ML-r²SCAN gives RhIr<sub>2</sub>Zn<sub>3</sub>Ca<sub>3</sub> intermetallic in P-4, no. 81 a permittivity at 633 nm (ε1) of -5.0.

ML-r²SCAN predicts that TiPt2AlC2 in P63/mmc has a permittivity at 633 nm (ε1) of 3.7.

ML-r²SCAN predicts that Sc3Pd12Bi in P4/mmm has a permittivity at 633 nm (ε1) of 12.0.

ML-r²SCAN gives Nb2Zn6NiIr15 in R-3 a permittivity at 633 nm (ε1) of -1.7.

ML-r²SCAN gives the lanthanum platinum boride La<sub>3</sub>Pt<sub>13</sub>B<sub>2</sub> in P6/mmm, no. 191 a permittivity at 633 nm (ε1) of -3.5.

ML-r²SCAN predicts that Y10Ga12Sn8Ir5Rh5 in Amm2 has a permittivity at 633 nm (ε1) of 5.4.

ML-r²SCAN predicts that Zn31In2Ni11Ag6 in Pm has a permittivity at 633 nm (ε1) of -5.3.

ML-r²SCAN gives LaMgNi<sub>2</sub> intermetallic in Pnma, no. 62 a permittivity at 633 nm (ε1) of -3.9.

ML-r²SCAN predicts that Zn<sub>5</sub>NbRu<sub>4</sub> intermetallic in Fmmm, no. 69 has a permittivity at 633 nm (ε1) of 3.8.

ML-r²SCAN predicts that the titanium vanadium gallium nitride TiVGaN in P-3m1, no. 164 has a permittivity at 633 nm (ε1) of 5.4.

ML-r²SCAN gives the niobium iron germanide NbFe<sub>6</sub>Ge<sub>6</sub> in P6/mmm, no. 191 a permittivity at 633 nm (ε1) of 5.1.

ML-r²SCAN predicts that Ca<sub>2</sub>Co<sub>7</sub>P<sub>3</sub>Pt<sub>4</sub> in P-1, no. 2 has a permittivity at 633 nm (ε1) of -1.3.

ML-r²SCAN gives MnZnInNiPd3Au in C2 a permittivity at 633 nm (ε1) of -5.5.

ML-r²SCAN gives YScCuZn intermetallic in F-43m, no. 216 a permittivity at 633 nm (ε1) of -1.6.

ML-r²SCAN gives Pt<sub>2</sub>Ag<sub>3</sub>Zn<sub>3</sub> intermetallic in Pmmm, no. 47 a permittivity at 633 nm (ε1) of -10.6.

ML-r²SCAN predicts that NiAg2F in P-6m2 has a permittivity at 633 nm (ε1) of -1.6.